omega-hafnium metal, dilute limit of Fe doping
functional: ML-r2SCAN
E_sol relative to the pure solute element: 1.06 eV

Sn6SiO8 (P63mc), (21-30) surface
functional: ML-r2SCAN
surface energy per unit area: 0.37 J/m2

AlGaN₂(000-1) with an Y₂C overlayer
functional: ML-r2SCAN
interfacial energy: -0.91 J/m2

TlF(100) on MnSe(100)
functional: ML-r²SCAN+rVV10 with HSE06 band edges
valence band offset (TlF relative to MnSe): -1.90 eV

RuTa/ZrO₂, with 4.5 O/nm² at the interface
functional: ML-r2SCAN
remark: a learned potential made the glass
ideal work of separation with unrelaxed surfaces: 3.53 J/m2

Mg₃Mn(20-21) surface (P6₃/mmc, No. 194)
functional: ML-r2SCAN
surface energy per unit area: 0.90 J/m2

Ni₂Y (Fd-3m, No. 227), nickel–yttrium anti-site defect pair, charge: 0
functional: ML-r2SCAN
energy cost of swapping two nearby atoms: 2.51 eV

Ni₂Ge(100) on top of CaWO₄(101), lattice match 3
functional: ML-r²SCAN+rVV10 with HSE06 band edges
remark: this method failed a lab check
electron Schottky barrier: 1.86 eV

Be₃Ca/Al₂O₃
functional: ML-r2SCAN
remark: a learned potential made the glass
ideal work of separation with unrelaxed surfaces: 2.40 J/m2

CoV₃Zr₆Nd₂C₁₂(111) surface (Pm, No. 6)
functional: ML-r2SCAN
surface energy per unit area: 1.65 J/m2

AlInAg₂ (F-43m, No. 216)
functional: ML-r2SCAN
bulk modulus K: 87 GPa

Fe₆Ga₄O₁₅ (R3, No. 146), T = 300 K
functional: ML-r2SCAN
phonon thermal conductivity of the isotopically pure crystal: 6.2 W/mK

K21Sm5Th3Mg14Sb25 (R3)
functional: ML-r2SCAN
E_f: -0.80 eV atom⁻¹

O-terminated diamond(111) with a FeB₄ overlayer
functional: ML-r²SCAN with HSE06 band edges
remark: this method failed a lab check
electron Schottky barrier: 3.01 eV

Ba₄NaSb₃O(210) surface (I4/mcm, No. 140), from the bulk band edges
functional: ML-HSE06
valence band maximum below the vacuum level: 3.14 eV

Ga(010) on HfSiO4(101) (zircon structure)
functional: ML-r²SCAN+rVV10
remark: this method failed a lab check
work of separation: 1.11 J/m2